Task: estimate the ML-r2SCAN with HSE06 band edges result for the interface between ScPd₂Ga and zinc oxide (101̄0) (remark: this method failed a lab check).
Answer: electron injection barrier -0.31 eV

Task: estimate the ML-r2SCAN+D3 result for amorphous Ge8Si8Te84 (remark: a learned potential made the glass).
Answer: energy of formation (E_form) 0.08 eV/atom